formula; functional; result
monoclinic As2S3(010)/tetragonal Pb2ZrTiO6(110) [perovskite (100)] stack; ML-r2SCAN+rVV10 with HSE06 band edges; valence band offset ΔEv (positive if lower in Pb2ZrTiO6) -0.64 eV
monoclinic Y2GeO5(110)/cubic MnSe(100) stack; ML-r2SCAN+rVV10 with HSE06 band edges; valence band offset ΔEv (positive if lower in MnSe) -3.52 eV